These calculated values have been blurred a little, so none is exact

monoclinic ZrO2 (space group P21/c), N on O's site next to Ta on Zr's site
functional: approximate HSE06 hybrid DFT
binding energy (N(O)′ + Ta(Zr)^{•} → (N(O)–Ta(Zr))^{×}, energy released on pairing): 0.52 eV

rutile GeO2, Sb–vacancy defect pair (Sb(Ge)–V(Ge))
functional: approximate HSE06 hybrid DFT
remark: the host may rearrange around Sb_Ge–v_Ge(+3); a lower state of Sb_Ge–v_Ge(+3) may be missing; the host may rearrange around Sb_Ge–v_Ge(+1)
charge-state transition level (3+/+) referenced to the VBM: 0.17 eV

monoclinic HfO2 (space group P2_1/c), In–Sr defect pair (In(Hf)–Sr(Hf))
functional: approximate HSE06 hybrid DFT
remark: the host may rearrange around In_Hf–Sr_Hf(0); the host may rearrange around Sr_Hf(0)
binding energy (neutral defects, energy released on pairing): 0.53 eV

AlN, B–Ge defect pair (B(Al)–Ge(Al))
functional: approximate HSE06 hybrid DFT
binding energy (B(Al)^{×} + Ge(Al)′ → (B(Al)–Ge(Al))′, energy released on pairing): 0.7 eV

wurtzite BeO (space group P6_3mc), W diffusing interstitially, 2+ charge state, unpaired electrons: 2
functional: approximate HSE06 hybrid DFT
migration barrier within the (0 0 1) plane: 1.48 eV

MgO, B–F defect pair (B(Mg)–F(O))
functional: approximate HSE06 hybrid DFT
remark: B_Mg–F_O can rearrange into a lower defect; some electrons of B_Mg(-2) may be the host's own
binding energy (B(Mg)′′ + F(O)^{•} → (B(Mg)–F(O))′, energy released on pairing): 2.22 eV

α-Al2O3 (space group R-3c), C on O's site next to Zn on Al's site
functional: approximate HSE06 hybrid DFT
remark: C_O–Zn_Al(-3) has rearranged away from the named sites
binding energy (C(O)′′ + Zn(Al)′ → (C(O)–Zn(Al))′′′, energy released on pairing): -0.57 eV

α-quartz SiO2, Sn–Sn defect pair (Sn(Si)–Sn(Si))
functional: approximate HSE06 hybrid DFT
binding energy (Fermi level at the valence band maximum, energy released on pairing): -0.2 eV

CdTe, As–As defect pair (As(Te)–As(Te))
functional: approximate HSE06 hybrid DFT
binding energy (As(Te)′ + As(Te)′ → (As(Te)–As(Te))′′, energy released on pairing): -0.27 eV

zinc-blende InP (space group F-43m), Sn on In's site next to a vacancy of In
functional: approximate HSE06 hybrid DFT
remark: Sn_In–v_In(0) can rearrange into a lower defect; Sn_In–v_In can rearrange into a lower defect
charge-state transition level (0/-) referenced to the VBM: 0.35 eV

rhombohedral LiTaO3 (space group R3c), Al diffusing interstitially, 3+ charge state
functional: approximate r2SCAN meta-GGA
migration barrier within the (0 0 1) plane: 2.72 eV

InGaZnO4 (space group P2/m), N–Sn defect pair (N(O)–Sn(Ga)), ordered arrangement of the alloy atoms
functional: approximate HSE06 hybrid DFT
remark: the host may rearrange around N_O–Sn_Ga(+3); the host may rearrange around N_O(+2)
binding energy (N(O)^{••} + Sn(Ga)^{•} → (N(O)–Sn(Ga))^{•••}, energy released on pairing): -0.62 eV

ordered Hf0.5Zr0.5O2 (space group Pc), Ga–Ga defect pair (Ga(Hf)–Ga(Hf)), ordered arrangement of the alloy atoms
functional: approximate HSE06 hybrid DFT
remark: the host may rearrange around Ga_Hf–Ga_Hf(0)
charge-state transition level (0/2-) referenced to the VBM: 1.76 eV

garnet Y3Al5O12 (space group Ia-3d), Ag diffusing interstitially, 1+ charge state
functional: approximate r2SCAN meta-GGA
barrier to long-range migration in three dimensions: 0.5 eV

molybdenite (MoS2) (space group P6_3/mmc), Ta–H defect pair (Ta(Mo)–H(i))
functional: approximate HSE06 hybrid DFT
binding energy (Ta(Mo)′ + H(i)^{•} → (Ta(Mo)–H(i))^{×}, energy released on pairing): 0.78 eV

rhombohedral LaAlO3 (space group R-3c), lanthanum–oxygen divacancy (V(La)–V(O))
functional: approximate HSE06 hybrid DFT
binding energy (V(La)′′ + V(O)^{••} → (V(La)–V(O))^{×}, energy released on pairing): 0.8 eV

beta-Si3N4, B–Hf defect pair (B(Si)–Hf(Si))
functional: approximate HSE06 hybrid DFT
charge-state transition level (0/-) referenced to the VBM: 0.96 eV

wurtzite GaN (space group P63mc), As on N's site next to In on Ga's site
functional: approximate HSE06 hybrid DFT
charge-state transition level (+/0) referenced to the VBM: 1.08 eV

Si, Zn–F defect pair (Zn(Si)–F(i))
functional: approximate HSE06 hybrid DFT
binding energy (neutral defects, energy released on pairing): 1.63 eV

rock-salt ZrN (space group Fm-3m), V(Zr)-mediated Ti(Zr) diffusion
functional: approximate r2SCAN meta-GGA
remark: The lowest form has the vacancy as far from the guest as the definition allows, so they may repel, and be kept together only by the definition
barrier to long-range migration in three dimensions: 4.34 eV

YF3 (space group Pnma), P migration by the interstitial mechanism, orthorhombic, charge +5
functional: approximate HSE06 hybrid DFT
remark: 1 of the search's elastic bands or relaxations gave no result, which could hide a lower path
E_mig along [0 1 0]: 2.98 eV

ZnTe, Fe diffusing interstitially, 1+ charge state, unpaired electrons: 3
functional: approximate r2SCAN meta-GGA
remark: The search reached its limit of time before it had tried every likely hop, so a lower path is likelier than usual
barrier to long-range migration in three dimensions: 0.78 eV

wurtzite ZnO (space group P63mc), S on O's site next to a vacancy of O
functional: approximate HSE06 hybrid DFT
binding energy (Fermi level in the middle of the gap, energy released on pairing): 0.43 eV

β-Ga2O3 (space group C2/m), Be on Ga's site next to Zn on Ga's site
functional: approximate HSE06 hybrid DFT
remark: the host may rearrange around Be_Ga–Zn_Ga(+1)
charge-state transition level (+/0) referenced to the VBM: 0.26 eV